# Estimates from a network trained on simulations for materials that may not exist

ML-DFT-r2SCAN run on Ca4Cu3Ge (#166) finished: colour CIELAB (L*) = 80.2
ML-DFT-r2SCAN run on AgBa2Ge4Pt3 (#115) finished: colour CIELAB (L*) = 80.2
ML-DFT-r2SCAN run on Ca2Ga9Ir9La2Sr2 (#157) finished: colour CIELAB (L*) = 78.4
ML-DFT-r2SCAN run on C5Hf12In5Se2 (#162) finished: colour CIELAB (L*) = 75.3
ML-DFT-r2SCAN run on Cu2ScZr (#225) finished: colour CIELAB (L*) = 71.0
ML-DFT-r2SCAN run on Ge2MgSr (#1) finished: colour CIELAB (L*) = 73.2
ML-DFT-r2SCAN run on CaCoMgY2 (#123) finished: colour CIELAB (L*) = 78.5
ML-DFT-r2SCAN run on Ca7MgGa8Bi (P3) finished: colour CIELAB (L*) = 80.8
ML-r2SCAN+rVV10 run on Ga3In3Sb17Sr3 (#60) finished: colour CIELAB (L*) = 78.2
ML-DFT-r2SCAN run on La4Pd2Zn3 (#12) finished: colour CIELAB (L*) = 81.8
ML-DFT-r2SCAN run on Co2Ni7Ir4 (P4/mbm) finished: colour CIELAB (L*) = 86.8
ML-DFT-r2SCAN run on HfZrMo2C3 (Cm) finished: colour CIELAB (L*) = 75.1